Properties predicted by machine learning:

compound; symmetry; theory; estimated band gap with SOC [eV]
ordered Hf0.5Ti0.5O2; #18; ML-HSE06; 4.38